{"formula": "amorphous Sn23Ni77", "xc": "ML-r²SCAN+rVV10", "remark": "a learned potential made the glass", "Young modulus [GPa]": 100}
{"formula": "amorphous Ge–Te–Se–S (30 at.% Ge, 11 at.% Te, 33 at.% Se and 26 at.% S)", "xc": "ML-r²SCAN+rVV10", "remark": "a learned potential made the glass", "Young modulus [GPa]": 15.8}
{"formula": "amorphous Hf-Al-O-N (cation ratio Hf:Al = 52:48, N/(N+O) = 0.23)", "xc": "ML-r²SCAN+rVV10", "remark": "a learned potential made the glass", "Young modulus [GPa]": 164}
{"formula": "amorphous In0.42Ge0.4W0.18Ox", "xc": "ML-r²SCAN+rVV10", "remark": "a learned potential made the glass", "Young modulus [GPa]": 73}
{"formula": "amorphous Co–Si–B (56 at.% Co, 8 at.% Si and 36 at.% B)", "xc": "ML-DFT-r2SCAN", "remark": "a learned potential made the glass; the modulus is about 15% above a fully relaxed glass's", "Young modulus [GPa]": 219}
{"formula": "amorphous Ge–As–Te (5 at.% Ge, 71 at.% As and 24 at.% Te)", "xc": "ML-r²SCAN+rVV10", "remark": "a learned potential made the glass", "Young modulus [GPa]": 24.9}
{"formula": "amorphous Si0.47B0.39Ti0.14Ox", "xc": "ML-r²SCAN+rVV10", "remark": "a learned potential made the glass", "Young modulus [GPa]": 45.9}
{"formula": "amorphous Fe81B15Nb4", "xc": "ML-DFT-r2SCAN", "remark": "a learned potential made the glass; the modulus is about 15% above a fully relaxed glass's", "Young modulus [GPa]": 161}
{"formula": "amorphous Sn–Ge–Te (8 at.% Sn, 17 at.% Ge and 75 at.% Te)", "xc": "ML-r²SCAN+rVV10", "remark": "a learned potential made the glass", "Young modulus [GPa]": 21.4}
{"formula": "amorphous C17Ba32N37Si14 at 2.620 g/cm³", "xc": "ML-r²SCAN+rVV10", "remark": "a learned potential made the glass", "Young modulus [GPa]": 65}
{"formula": "amorphous Ge14Sb28Se44Te14", "xc": "ML-r²SCAN+rVV10", "remark": "a learned potential made the glass", "Young modulus [GPa]": 19.6}
{"formula": "amorphous Ti0.34Zr0.33La0.26Si0.07Ox", "xc": "ML-r²SCAN+rVV10", "remark": "a learned potential made the glass", "Young modulus [GPa]": 108}